These calculated values have been blurred a little, so none is exact.

At the approximate HSE06 level, the E_bind for Fermi level at the conduction band minimum (positive = bound) for an oxygen vacancy defect next to an oxygen vacancy defect in o-HfO2 (Pca2_1, orthorhombic) is about 0.40 eV.
Approximate r2SCAN predicts the migration barrier along [0 1 0] for As_i diffusion in θ-Al2O3 (q=-1) to be about 0.15 eV.
Within the approximate HSE06 approximation, the E_bind for neutral defects (positive = bound) for Cd on Ga's site next to In on Ga's site in wurtzite GaN (P63mc) takes the value about -0.66 eV.
For v_Se-mediated S_Se diffusion in bulk 2H-WSe2 (q=0), the highest saddle-point energy for solute jumps at the approximate HSE06 level of theory is 3.6 eV.
Q: What is the approximate r2SCAN migration barrier along [0 0 1] for B_i diffusion in rutile SnO2 (q=+3)? A: about 0.98 eV.
Note that the approximate r2SCAN metastable trap level E_t − E_v (4+/3+) for a substitutional fluorine impurity at the oxygen site next to a substitutional nitrogen impurity at the oxygen site in beta-Ga2O3 (remark: F_O–N_O(+4) may not be converged) is about 0.1 eV.
Note that the approximate r2SCAN segregation energy from bulk In0.5Al0.5As for N in place of As or P at the interface of In0.5Al0.5As on InP(001) (1.43×10¹⁴ per cm²) is 0.20 eV.
In approximate r2SCAN+rVV10 with HSE06 band edges, the VBO (HfS2 relative to InPS4) associated with a trigonal HfS2 (0001)/tetragonal InPS4 (100) heterostructure is about 0.58 eV.
In approximate r2SCAN, the formation energy of a vacancy associated with v_Ti-mediated In_Ti diffusion in hcp Ti is about 1.76 eV.
For the interface of InAs1−xPx (x = 0.1875) with GaAs1−xSbx (x = 0.75) grown on GaAs0.25Sb0.75(001), the approximate HSE06 + spin-orbit coupling VBO (InAs0.8125P0.1875 relative to GaAs0.25Sb0.75) is -0.6 eV.
Turning to W on Hf's site next to interstitial H in HfZrO4 (Pc, an ordered alloy), the approximate HSE06 E_bind for W_Hf^{-} + H_i^{-} ⇌ (W_Hf–H_i)^{2-} (positive = bound) amounts to about 0.3 eV.
Turning to a rhombohedral KErTe2 (11-20)/monoclinic Cu2SnS3 (010) heterostructure (remark: 4f levels left out), the approximate r2SCAN+rVV10 with HSE06 band edges CBO (KErTe2 relative to Cu2SnS3) amounts to about 0.34 eV.
Approximate r2SCAN+rVV10 with HSE06 band edges | the 2D heterostructure ZrSe3/PtTe2 (remark: unreliable, as it has next to no gap) | CBO (ZrSe3 relative to PtTe2) | about -0.96 eV
In the case of N on O's site next to N on O's site in α-quartz GeO2 (P3121), the metastable acceptor ionization energy (0/-) from approximate r2SCAN is 3.6 eV.
For the barrier to long-range migration in three dimensions of Ti migration by the interstitial mechanism in ZnS (F-43m, zinc-blende, charge +2, unpaired electrons: 2), approximate HSE06 yields about 1.7 eV.
The approximate HSE06 number for the E_bind for neutral defects (positive = bound) of a substitutional calcium impurity at the gallium site next to a nitrogen vacancy defect in alpha-GaN is about 4.0 eV.
Applied to a crystalline W3Lu electrode on amorphous Al2O3 (remark: a learned potential made the glass), approximate r2SCAN gives the work of separation W_sep without relaxation as 3.1 J/m².
